Estimates for ideal, clean interfaces

crystal & functional & remark & work of separation W$_{sep}$ [J/m²] \\
\hline
Pm-3m HoTl(111) on Fddd TiGe2(010) & surrogate r²SCAN+rVV10 & - & 2.6 \\
hexagonal WC(10$\bar{1}$0) on a tetragonal MnPt(101) substrate & surrogate r²SCAN+rVV10 & - & 3.5 \\
I4/m Nb4N5(100) on R-3m CuGaO2(01-12) & surrogate r²SCAN+rVV10 & this method failed a lab check: work of separation & 1.2 \\
Fm-3m MgO(100) on P42/mnm MnO2(110) & surrogate r²SCAN+rVV10 & - & 1.2 \\
orthorhombic Au$_{2}$O$_{3}$(010) on a cubic BP(110) substrate & surrogate r²SCAN+rVV10 & - & 3 \\
orthorhombic TaNi$_{3}$(010) on an orthorhombic PdGe(101) substrate & surrogate r²SCAN+rVV10 & - & 3.8 \\
tetragonal Cu$_{2}$HgGeS$_{4}$(001) on a cubic MnSe(100) substrate & surrogate r²SCAN+rVV10 & - & 0.8 \\
hexagonal C(0001) on a cubic TmNiSb(100) substrate & surrogate r²SCAN+rVV10 & this method failed a lab check: work of separation & 0.7 \\
Fm-3m TaN(100) on Fm-3m LaBi(100) & surrogate r²SCAN+rVV10 & - & 1.2 \\
tetragonal InPS$_{4}$(100) on a monoclinic SrAl$_{4}$O$_{7}$(100) substrate & surrogate r²SCAN+rVV10 & - & 0.7 \\
orthorhombic Mo$_{2}$C(101) on an orthorhombic CaSO$_{4}$(100) substrate & surrogate r²SCAN+rVV10 & this method failed a lab check: work of separation & 0.9 \\
Pm-3m TaIr3(100) on P-3m1 Er2O2Se(01-11) & surrogate r²SCAN+rVV10 & this method failed a lab check: work of separation & 2.1 \\